Machine-learning estimates, not calculations

[ML-estimated HSE06] 3C-CSi, B_C–Co_i pair: pair binding energy (neutral defects, > 0 is attractive) = 2.56 eV
[ML-predicted HSE06] wurtzite GaN, Ca_Ga–Na_i pair: pair binding energy (Ca_Ga^0 + Na_i^+ ⇌ (Ca_Ga–Na_i)^+, > 0 is attractive) = 0.31 eV
[estimated HSE06] monoclinic HfO2 [P21/c], N on O's site next to Re on Hf's site: pair binding energy (neutral defects, > 0 is attractive) = 2.88 eV
[ML-predicted HSE06] beta-Ga2O3 [C2/m], Mo_Ga–Se_O pair: pair binding energy (Mo_Ga^2+ + Se_O^0 ⇌ (Mo_Ga–Se_O)^2+, > 0 is attractive) = 0.02 eV
[surrogate HSE06] alpha-Al2O3, Zr_Al–Cu_i pair: pair binding energy (Zr_Al^+ + Cu_i^2+ ⇌ (Zr_Al–Cu_i)^3+, > 0 is attractive) = -0.69 eV
[ML-predicted HSE06] diamond cubic Si [Fd-3m], chlorine in an interstitial position next to vanadium in an interstitial position: pair binding energy (EF at the VBM, > 0 is attractive) = 0.1 eV
[ML-estimated HSE06] monoclinic O2Zr [P21/c], v_O–Mn_i pair: pair binding energy (v_O^2+ + Mn_i^3+ ⇌ (v_O–Mn_i)^5+, > 0 is attractive) = -0.63 eV
[estimated HSE06] cubic diamond (C), Ge_C–Ni_i pair: pair binding energy (Ge_C^0 + Ni_i^- ⇌ (Ge_C–Ni_i)^-, > 0 is attractive) = 0.63 eV
[estimated HSE06] β-N4Si3, Li_Si–Ti_Si pair: pair binding energy (Li_Si^- + Ti_Si^0 ⇌ (Li_Si–Ti_Si)^-, > 0 is attractive) = 0.57 eV
[ML-estimated HSE06] bixbyite In2O3 [Ia-3], Br on O's site next to Na on In's site: pair binding energy (Br_O^+ + Na_In^0 ⇌ (Br_O–Na_In)^+, > 0 is attractive) = 2.23 eV